Approximate values from a learned model (not simulated directly).

Q: What does ML-r2SCAN give for KNi2Ga9 in P6/mmm?
A: The reflectance (633 nm) is 68.1 %.

Q: What does ML-r2SCAN+U give for La$_2$IrCoO$_6$ in C2/m?
A: The electron density of states mass is 5.8 m_e.

Q: What does ML-r2SCAN give for La7GeSb2SeN3 in C2/m?
A: The vibrational free energy (200 K) is 0.5 meV/atom.

Q: What does ML-r2SCAN give for NbVNP in Amm2?
A: The Debye temperature is 675 K.

Q: What does ML-r2SCAN give for Mn2Co2NiCuIn2 in P-4m2?
A: The wavelength (dip in reflectance) is 441 nm.

Q: What does ML-r2SCAN give for GaRhAl$_4$ in C2/m?
A: The predicted band gap with spin-orbit coupling is 0.00 eV.

Task: estimate the ML-r2SCAN result for LaCd2InAg2Se2S4 in Iba2.
Answer: largest longitudinal e 0.38 C/m²

Q: What does ML-r2SCAN give for Ba2KScO4 in P4/mmm (at 300 K)?
A: The four phonon percent of heat carrying phonons scattering is 16.4.

Task: estimate the ML-r2SCAN result for Ti$_3$Fe$_2$Hg$_2$ in I4/mmm.
Answer: magnetisation 0.027 T

Q: What does ML-r2SCAN give for S$_{17}$H$_{11}$IN$_6$ in Cc?
A: The r2SCAN gap without the coupling is 2.26 eV.

Q: What does ML-r2SCAN+U give for PbCoHAlP$_2$O$_9$ in P-1?
A: The electron density of states mass is 17.5 m_e.

Q: What does ML-r2SCAN give for Tb$_5$Sn$_3$B in P6$_3$/mcm?
A: The resistivity times mean free path along worst axis is 53 ×10⁻¹⁶ Ω m².

Q: What does ML-r2SCAN+rVV10 give for Rb$_2$PdSnTe$_4$ in I4/mcm?
A: The electron mass (along c) is 0.273 m_e.

Q: What does ML-r2SCAN give for RuZnSn$_4$ in I4/mcm?
A: The log moment slope with log volume is 3.54.

Q: What does ML-r2SCAN+rVV10 with HSE06 band edges give for Ag on Cd's site in Na2CdSnSeS3 in Cm (in the growth that favours it most) (remark: further charges may be stable)?
A: The formation energy with Fermi level at valence band top (charge 0) is 0.82 eV.

Q: What does ML-r2SCAN give for Ti$_8$V$_{10}$Si$_6$Ge$_9$C$_7$ in P2$_1$/c?
A: The colour CIELAB (L*) is 75.2.

Q: What does ML-r2SCAN give for NaMg$_3$VPN$_3$ in R32?
A: The r2SCAN gap without the coupling is 1.63 eV.

Q: What does ML-r2SCAN give for Hf$_8$In$_2$Sn$_2$C$_5$ in P4/mbm?
A: The states at Fermi level is 0.286 per eV per atom.

Q: What does ML-HSE06 give for CaCu$_2$TaS$_4$ in P-42m?
A: The birefringence is 0.223.

Q: What does ML-r2SCAN+D4 give for Ga$_3$Ag$_2$Te$_3$S in Pm?
A: The density is 5.78 g/cm³.

Q: What does ML-HSE06 give for BaGeOS2 in P212121?
A: The electronic polarisability is 14.2 Å³ per formula unit.

Task: estimate the ML-r2SCAN result for Ta$_5$Zn$_5$Fe$_3$Ni$_3$ in Fmmm.
Answer: interband ε2 (1 eV) 42.4

Task: estimate the ML-r2SCAN result for Sb$_2$PtZn$_7$ in P-4m2.
Answer: interband ε2 (0.75 eV) 40.2

Task: estimate the ML-r2SCAN shifted to the HSE06 gap result for potassium trifluorostannate(II) (KSnF$_3$) in Pm-3m.
Answer: direct absorption at 589 nm 0.0 per μm